{"compound": "Pnma NdScO3 (100)/P42/mnm TiO2 (110) heterointerface", "method": "ML-r²SCAN+rVV10 with HSE06 band edges", "remark": "4f levels left out", "VBO (NdScO3 relative to TiO2) [eV]": -0.4}
{"compound": "F-43m ScPtSb (100)/Fm-3m MgSe (100) heterointerface", "method": "ML-r²SCAN+rVV10 with HSE06 band edges", "VBO (ScPtSb relative to MgSe) [eV]": 2.3}
{"compound": "P63mc GaN (0001)A/Fd-3m CoCr2O4 (110) heterointerface", "method": "ML-r²SCAN+rVV10 with HSE06 band edges", "VBO (GaN relative to CoCr2O4) [eV]": -0.2}
{"compound": "Fm-3m CsF (100)/P-3m1 La2O2Se (01-11) heterointerface", "method": "ML-r²SCAN+rVV10 with HSE06 band edges", "VBO (CsF relative to La2O2Se) [eV]": -3.9}
{"compound": "P-4m2 HgCdTe2 (100) [zincblende (110)]/I-43m Ca4Al6O13 (100) heterointerface", "method": "ML-r²SCAN+rVV10 with HSE06 band edges", "VBO (HgCdTe2 relative to Ca4Al6O13) [eV]": 2.3}
{"compound": "P3121 GeO2 (10-11)/C2/m Ca3V2O8 (100) heterointerface", "method": "ML-r²SCAN+rVV10 with HSE06 band edges", "VBO (GeO2 relative to Ca3V2O8) [eV]": -1.2}
{"compound": "Fd-3m MgAl2O4 (110)/P-1 Bi4O7 (010) heterointerface", "method": "ML-r²SCAN+rVV10 with HSE06 band edges", "VBO (MgAl2O4 relative to Bi4O7) [eV]": -1.4}
{"compound": "Ibam SiSe2 (010)/Fd-3m Si (100) heterointerface", "method": "ML-r²SCAN+rVV10 with HSE06 band edges", "VBO (SiSe2 relative to Si) [eV]": -1.4}